Estimated by a model fitted to DFT

Q: What does ML-estimated r2SCAN+rVV10 give for Co2B(101) [I4/mcm] grown on Ca2Sn(100) [Pnma] (remark: this method failed a lab check: work of separation)?
A: The ideal work of separation (W_sep) is 1.91 J/m².

Q: What does ML-estimated r2SCAN+rVV10 give for LaYO3(001) [Pnma] grown on TiS3(001) [P2_1/m]?
A: The ideal work of separation (W_sep) is 0.61 J/m².

Q: What does ML-estimated r2SCAN+rVV10 give for TiGa3(101) [I4/mmm] grown on Zr(10-11) [P6_3/mmc]?
A: The ideal work of separation (W_sep) is 3.35 J/m².

Task: estimate the ML-estimated r2SCAN+rVV10 result for WB(001) [I4_1/amd] grown on NiB(010) [Cmcm].
Answer: ideal work of separation (W_sep) 3.4 J/m²

Task: estimate the ML-estimated r2SCAN+rVV10 result for LaSb(100) [Fm-3m] grown on BAs(110) [F-43m] (remark: this method failed a lab check: work of separation).
Answer: ideal work of separation (W_sep) 0.87 J/m²

Q: What does ML-estimated r2SCAN+rVV10 give for Ta2C(10-10) [P-3m1] grown on CaHBr(001) [P4/nmm] (remark: this method failed a lab check: work of separation)?
A: The ideal work of separation (W_sep) is 0.69 J/m².

Q: What does ML-estimated r2SCAN+rVV10 give for TaO2(100) [P4_2/mnm] grown on V6C5(0001) [P3_112]?
A: The ideal work of separation (W_sep) is 3.82 J/m².

Task: estimate the ML-estimated r2SCAN+rVV10 result for SiC(110) [F-43m] grown on CaF2(110) [Fm-3m].
Answer: ideal work of separation (W_sep) 1.28 J/m²

Q: What does ML-estimated r2SCAN+rVV10 give for Fm-3m CoSi2(111) on Fm-3m PbTe(100) (remark: this method failed a lab check: work of separation)?
A: The ideal work of separation (W_sep) is 1.06 J/m².

Task: estimate the ML-estimated r2SCAN+rVV10 result for Au(110) [Fm-3m] grown on Mg2GeO4(110) [Fd-3m] (remark: this method failed a lab check: work of separation).
Answer: ideal work of separation (W_sep) 1.37 J/m²

Task: estimate the ML-estimated r2SCAN+rVV10 result for AlNbO4(001) [C2/m] grown on LaOBr(001) [P4/nmm].
Answer: ideal work of separation (W_sep) 0.26 J/m²

Q: What does ML-estimated r2SCAN+rVV10 give for PtSn(10-11) [P6_3/mmc] grown on W(100) [Im-3m]?
A: The ideal work of separation (W_sep) is 4.35 J/m².